Estimated by a model fitted to DFT

compound & symmetry & system & method & result \\
\hline
monoclinic ZrO2 & - & Cl substituting for O immediately neighbouring the As-on-O substitution & ML-estimated HSE06 & pair binding energy (As_O(+5) + Cl_O(+1) → As_O–Cl_O(+6)) -0.06 eV \\
4H-SiC & - & complex of boron at a carbon site and a zinc atom occupying a silicon site & ML-predicted HSE06 & binding energy (positive if they attract) (Fermi level at mid-gap) -0.08 eV \\
alpha-Al2O3 & R-3c & substitutional Sn on the Al site immediately neighbouring Y at a site normally held by Al & ML-predicted HSE06 & neutral complex dissociation energy 0.13 eV \\
wurtzite GaN & - & Lu on Ga's site next to Ta on Ga's site & estimated HSE06 & neutral-state association energy 0.28 eV \\
Hf0.5Zr0.5O2 in hafnia's polar orthorhombic form, with Hf and Zr in alternate (001) planes & - & P occupying one Hf site and interstitial Cu on neighbouring sites & estimated HSE06 & pair binding energy for a Fermi level at the conduction band's bottom 0.51 eV \\
diamond-cubic Ge & - & single H interstitial next to the Te_Ge substitutional defect & ML-HSE06 & binding energy (positive if they attract) (Fermi level at the conduction band's bottom) 1.3 eV \\
β-Ga2O3 & - & first-neighbour pair formed by substitutional As on the O site and Ca on the Ga sublattice & ML-predicted HSE06 & pair binding energy (As_O(+5) + Ca_Ga(-1) → As_O–Ca_Ga(+4)) 2.55 eV \\
zinc-blende ZnSe & F-43m & P_Zn-O_i pair & ML-estimated HSE06 & binding energy at E_F = mid-gap 0.51 eV \\
BN & F-43m & nearest-neighbor pair of substitutional Fe on the B sublattice and an Al_B substitution & ML-estimated HSE06 & defect-pair binding energy for Al_B(0) + Fe_B(-1) → Al_B–Fe_B(-1) 0.1 eV \\
A-type La2O3 & - & O vacancy beside Cd replacing a La atom & surrogate HSE06 & binding energy (positive if they attract) (between neutral defects) 3.93 eV \\
quartz-type GeO2 & - & Ga on Ge's site next to Ta on Ge's site & estimated HSE06 & binding energy (positive if they attract) (Ga_Ge(-1) + Ta_Ge(+1) → Ga_Ge–Ta_Ge(0)) 0.9 eV \\
diamond cubic Si & Fd-3m & Ni on Si's site next to Sb on Si's site & ML-estimated HSE06 & binding energy when E_F lies at the valence band's top -0.01 eV \\
wurtzite AlN & P63mc & Na_Al substitutional defect in the first coordination shell of one K atom in an interstitial position & surrogate HSE06 & energy lowering upon pairing, Na_Al(0) + K_i(+1) → Na_Al–K_i(+1) 0.77 eV \\
zinc-blende GaAs & - & 1NN complex of a vacancy on the Ga sublattice with the As-on-Ga substitution & surrogate HSE06 & association energy for As_Ga(+1) + v_Ga(-3) → As_Ga–v_Ga(-2) 0.97 eV \\
rutile TiO2 & P42/mnm & C on O's site next to Ni on Ti's site & surrogate HSE06 & binding energy (positive if they attract) (C_O(+2) + Ni_Ti(-2) → C_O–Ni_Ti(0)) 1.06 eV \\
zircon-type HfSiO4 & - & Ge_Hf substitutional defect as a nearest neighbour of the Ta_Hf substitutional defect & estimated HSE06 & charge-conserving binding energy for Ge_Hf(-2) + Ta_Hf(-1) → Ge_Hf–Ta_Hf(-3) -0.18 eV \\
zircon-type ZrSiO4 & - & F_i interstitial beside an indium atom occupying a zirconium site & surrogate HSE06 & binding energy of the complex formed via In_Zr(0) + F_i(+1) → In_Zr–F_i(+1) 0.72 eV \\
zinc-blende InP & F-43m & nearest-neighbour pair of one Cu atom in an interstitial position and an interstitial C atom & ML-HSE06 & binding energy (attraction positive) for C_i(-1) + Cu_i(+1) + e⁻ → C_i–Cu_i(-1) 0.89 eV \\
zinc-blende SiGe & F-43m & V_Ge-Li_i pair, an ordered alloy & ML-predicted HSE06 & equilibrium binding energy at the conduction band's bottom 1.8 eV \\
HfO2 & Pca21 & B_Hf-Cu_i complex & estimated HSE06 & association energy for B_Hf(+1) + Cu_i(+2) → B_Hf–Cu_i(+3) 1.54 eV \\
bixbyite Y2O3 & - & single H interstitial immediately neighbouring a single Co interstitial & estimated HSE06 & stabilization energy of the pair in Co_i(0) + H_i(-1) → Co_i–H_i(-1) 0.18 eV \\
bulk 2H-MoS2 & - & Ba_Mo substitutional defect with a vacant S site as its nearest neighbour & surrogate HSE06 & fixed-charge binding energy for Ba_Mo(-1) + v_S(0) → Ba_Mo–v_S(-1) 1.51 eV \\
crystalline InGaZnO4, with Ga and Zn ordered in rows & - & substitutional Ag on the Zn site as a nearest neighbour of Sb substituting for Zn & ML-predicted HSE06 & complex binding energy for total charge +2 1.09 eV \\
wurtzite ZnO & P63mc & S_O substitutional defect next to Sn on the Zn sublattice & ML-predicted HSE06 & fixed-charge binding energy for S_O(0) + Sn_Zn(+1) → S_O–Sn_Zn(+1) -0.08 eV \\
orthorhombic Si2N2O & - & complex of Cd occupying one Si site and As at a site normally held by N at nearest-neighbour separation & ML-predicted HSE06 & binding energy (positive if they attract) (As_N(+2) + Cd_Si(+1) → As_N–Cd_Si(+3)) 3.7 eV \\
beta-Si3N4 & - & single Sn atom replacing Si immediately neighbouring C substituting for N & ML-HSE06 & binding energy with pair and constituents neutral 0.16 eV \\
sphalerite ZnTe & - & complex of N in place of one Te atom and Ti at a Zn site & surrogate HSE06 & binding energy in the neutral charge state 1.51 eV \\
alpha-quartz SiO2 & P3221 & nearest-neighbour configuration of interstitial Cr and an interstitial Na atom & ML-estimated HSE06 & pair binding energy (Cr_i(-1) + Na_i(+1) → Cr_i–Na_i(0)) 1.9 eV \\
zinc-blende ZnS & - & Se_S-C_i complex & ML-predicted HSE06 & binding energy when E_F lies at the valence band's top 0.09 eV \\